HfRu (110) (Pm-3m) on top of BiGaO3 (100) (Pcca) by ML-r²SCAN+rVV10 (remark: this method failed a lab check) -> work of separation W_sep 2.90 J m⁻²
Pb3SeS3 [No. 165] by ML-r²SCAN+rVV10 (remark: without LO-TO splitting) -> highest optical phonon frequency at Γ 261 cm^-1
Sr7Rh3 [No. 186] by ML-r2SCAN meta-GGA -> room-temperature resistivity 73 μΩ·cm
monolayer antimonene on W(110) by ML-r²SCAN+rVV10 with HSE06 band edges (remark: this method failed a lab check) -> electron injection barrier 0.88 eV